These calculated values have been blurred a little, so none is exact

monoclinic HfO2, C on O's site next to Sr on Hf's site by approximate HSE06 (remark: C_O–Sr_Hf(+4) may not be converged; the host may rearrange around C_O(+6); C_O(+6) may not be converged) -> binding energy (positive if they attract) (C_O(+6) + Sr_Hf(-2) → C_O–Sr_Hf(+4)) 3.15 eV
hexagonal GaN, In_Ga-Zn_Ga complex by approximate HSE06 -> binding energy of the complex formed via In_Ga(0) + Zn_Ga(0) → In_Ga–Zn_Ga(0) 0.38 eV